Machine-learning estimates for materials that may not exist:

When the SrTiO3/Ag0.5K0.5NbO3 heterojunction on a (001) NdScO3 substrate is calculated with an ML model of a dielectric-dependent hybrid + SOC (remark: this method failed a lab check), the valence band lineup (SrTiO3 measured from K0.5Ag0.5NbO3) is -0.1 eV.

When LaAl0.5Sc0.5O3/SrSn0.25Ti0.75O3 on KTa0.5Nb0.5O3(001) is calculated with an ML model of a dielectric-dependent hybrid + SOC (remark: this method failed a lab check), the valence band lineup (LaAl0.5Sc0.5O3 measured from SrSn0.25Ti0.75O3) is -0.1 eV.

When the SrTi0.75Sn0.25O3/Ba0.5Pb0.5Sn0.25Ti0.75O3 heterojunction on a (001) LSAT substrate is calculated with an ML model of a dielectric-dependent hybrid + SOC (remark: this method failed a lab check), the valence band lineup (SrSn0.25Ti0.75O3 measured from Ba0.5Pb0.5Sn0.25Ti0.75O3) is -1.0 eV.

When the LaGaO3/LaScO3 heterojunction on a (001) AgNbO3 substrate is calculated with an ML model of a dielectric-dependent hybrid + SOC (remark: this method failed a lab check), the valence band lineup (LaGaO3 measured from LaScO3) is -0.1 eV.

We ran an ML model of a dielectric-dependent hybrid + SOC on the LaY0.25Sc0.75O3/LaScO3 heterojunction on a (001) PrScO3 substrate (remark: this method failed a lab check) and found that its valence band lineup (LaSc0.75Y0.25O3 measured from LaScO3) is 0.0 eV.

When PbHf0.25Ti0.75O3/Y0.5Bi0.5Al0.25Lu0.75O3 on Ba0.5Sr0.5TiO3(001) is calculated with an ML model of a dielectric-dependent hybrid + SOC (remark: this method failed a lab check), the valence band lineup (PbHf0.25Ti0.75O3 measured from Y0.5Bi0.5Al0.25Lu0.75O3) is -0.2 eV.

When Sr0.5Pb0.5Hf0.75Sn0.25O3/Ba0.5Pb0.5ZrO3 on SrHfO3(001) is calculated with an ML model of a dielectric-dependent hybrid + SOC (remark: this method failed a lab check), the valence band lineup (Sr0.5Pb0.5Hf0.75Sn0.25O3 measured from Ba0.5Pb0.5ZrO3) is 0.1 eV.

When the SrHfO3/LaGaO3 heterojunction on a (001) SrTiO3 substrate is calculated with an ML model of a dielectric-dependent hybrid + SOC (remark: this method failed a lab check), the valence band lineup (SrHfO3 measured from LaGaO3) is -0.3 eV.

We ran an ML model of a dielectric-dependent hybrid + SOC on the β-AlGa0.75In0.25O3/β-In0.5Al1.5O3 heterojunction on a (010) β-Al0.25Ga1.75O3 substrate (remark: this method failed a lab check) and found that its valence band lineup (β-AlIn0.25Ga0.75O3 measured from β-Al1.5In0.5O3) is 0.2 eV.

When the BiLu0.5Al0.5O3/Na0.5K0.5TaO3 heterojunction on a (001) NaTaO3 substrate is calculated with an ML model of a dielectric-dependent hybrid + SOC (remark: this method failed a lab check), the valence band lineup (BiAl0.5Lu0.5O3 measured from K0.5Na0.5TaO3) is 0.8 eV.

We ran an ML model of a dielectric-dependent hybrid + SOC on the β-Al1.25In0.5Ga0.25O3/β-Ga1.5Al0.5O3 heterojunction on a (001) β-Al1.25In0.5Ga0.25O3 substrate (remark: this method failed a lab check) and found that its valence band lineup (β-Al1.25In0.5Ga0.25O3 measured from β-Al0.5Ga1.5O3) is -0.2 eV.

We ran an ML model of a dielectric-dependent hybrid + SOC on the Pb0.5Sr0.5SnO3/NaSbO3 heterojunction on a (001) BaTiO3 substrate (remark: this method failed a lab check) and found that its valence band lineup (Sr0.5Pb0.5SnO3 measured from NaSbO3) is 1.2 eV.